Machine-learning estimates, not calculations

Task: estimate the surrogate r2SCAN+rVV10 result for Zn₃Mo₂O₉(10-2)/hexagonal CdS(11-20).
Answer: separation work 0.5 J m⁻²

Q: What does surrogate r2SCAN+rVV10 give for Sr(10-11)/SrAgP(0001) (remark: this method failed a lab check: work of separation)?
A: The separation work is 1.69 J m⁻².

Task: estimate the surrogate r2SCAN+rVV10 result for SnO(001)/Na₂PtO₂(001).
Answer: separation work 0.35 J m⁻²

Task: estimate the surrogate r2SCAN+rVV10 result for ZrB₁₂(110)/V₂C(110).
Answer: separation work 6.72 J m⁻²

Task: estimate the surrogate r2SCAN+rVV10 result for LuPd(110)/Yb₃Si₅(10-11).
Answer: separation work 2.35 J m⁻²

Q: What does surrogate r2SCAN+rVV10 give for AlTi₄N₃(0001)/V₂C(110)?
A: The separation work is 4.52 J m⁻².

Q: What does surrogate r2SCAN+rVV10 give for hexagonal MoTe₂(0001)/SrMg₂Sb₂(0001)?
A: The separation work is 0.37 J m⁻².

Q: What does surrogate r2SCAN+rVV10 give for Nb(100)/TaN(11-20) [P-62m]?
A: The separation work is 3.9 J m⁻².

Q: What does surrogate r2SCAN+rVV10 give for ZrS₂(0001)/Li₂ZrF₆(10-11)?
A: The separation work is 0.16 J m⁻².

Q: What does surrogate r2SCAN+rVV10 give for TiAl(101) on MgWO4(010) (wolframite structure) (remark: this method failed a lab check: a work of adhesion's change between two substrates)?
A: The ideal work of separation (W_sep) is 1.44 J m⁻².

Task: estimate the surrogate r2SCAN+rVV10 result for TiN(100)/PdHg(101).
Answer: separation work 1.5 J m⁻²

Q: What does surrogate r2SCAN+rVV10 give for P63/mmc TaS2(0001) on F-43m CuCl(100) (remark: this method failed a lab check: work of separation)?
A: The separation work is 0.66 J m⁻².

Q: What does surrogate r2SCAN+rVV10 give for YRh₂(110)/SrAl₄O₇(001) (remark: this method failed a lab check: work of separation)?
A: The separation work is 1.91 J m⁻².

Q: What does surrogate r2SCAN+rVV10 give for Pnma YScO3(100) on Pnma LaGaO3(100)?
A: The separation work is 3.06 J m⁻².

Q: What does surrogate r2SCAN+rVV10 give for NiSi(001)/Rb₂P₃(111) (remark: this method failed a lab check: work of separation)?
A: The separation work is 1.07 J m⁻².

Task: estimate the surrogate r2SCAN+rVV10 result for TiW(110) [bcc (110)]/CuSe₂(010).
Answer: separation work 3.73 J m⁻²

Q: What does surrogate r2SCAN+rVV10 give for SrNbO₃(010)/Ca₃Ti₂O₇(100) (remark: this method failed a lab check: work of separation)?
A: The separation work is 3.08 J m⁻².

Task: estimate the surrogate r2SCAN+rVV10 result for SrO(100)/monoclinic HfZrO₄(001) [ferroelectric hafnia (100)].
Answer: separation work 1.41 J m⁻²

Q: What does surrogate r2SCAN+rVV10 give for TiSi₂(111) [Fddd]/WC(10-10)?
A: The separation work is 2.91 J m⁻².

Task: estimate the surrogate r2SCAN+rVV10 result for ThTe(110)/Rb₂S(111) (remark: this method failed a lab check: work of separation).
Answer: separation work 0.42 J m⁻²

Task: estimate the surrogate r2SCAN+rVV10 result for LaRu₂(100)/BaZnO₂(01-12) (remark: this method failed a lab check: work of separation).
Answer: separation work 1.65 J m⁻²

Q: What does surrogate r2SCAN+rVV10 give for ZrRu(100)/Ca₃WO₆(010) (remark: this method failed a lab check: work of separation)?
A: The separation work is 2.7 J m⁻².

Q: What does surrogate r2SCAN+rVV10 give for Ti₂GaC(0001)/HfMo₂(110)?
A: The separation work is 4.08 J m⁻².

Q: What does surrogate r2SCAN+rVV10 give for ScPd₃(111)/RhTe(10-10)?
A: The separation work is 1.86 J m⁻².